These calculated values have been blurred a little, so none is exact

Crystal, Space group, Case, Theory, Result
m-ZrO2, -, Nb on Zr's site next to Sc on Zr's site, approximate HSE06, +1/0 level below the conduction band minimum 4.7 eV
tetragonal rutile SnO2, -, Mg in place of one Sn atom, approximate HSE06, charge transition level (-1/-2) below the conduction band minimum 2.2 eV
HfO2, Pca21, 1NN complex of substitutional N on the O site with C substituting for O, approximate HSE06, +1/0 thermodynamic level below the CBM 2.57 eV